* C3H11IN2(010) surface [P21/c], from the bulk band edges: ML-HSE06 E_vac − E_VBM 6.21 eV
* RhAgF4(001) surface [C2/m], from the bulk band edges: ML-r²SCAN E_vac − E_VBM 6.18 eV
* In3Cd3Ba3GeB3Se17(010) surface [Pmm2], from the bulk band edges: ML-HSE06 E_vac − E_VBM 6.06 eV
* UCuRbTe3(111) surface [Cmcm], from the bulk band edges: ML-HSE06 E_vac − E_VBM 4.86 eV
* BiYCaSe4(100) surface [Pnma], from the bulk band edges: ML-HSE06 E_vac − E_VBM 5.57 eV
* Ba3MgZn4O8 [Pna21], (010) surface, from the bulk band edges: ML-r²SCAN E_vac − E_VBM 4.73 eV
* MgSnAs2 [I-42d], (101) surface, from the bulk band edges: ML-HSE06 E_vac − E_VBM 4.91 eV
* K2SiO3 [P212121], (001) surface, from the bulk band edges: ML-r²SCAN E_vac − E_VBM 4.11 eV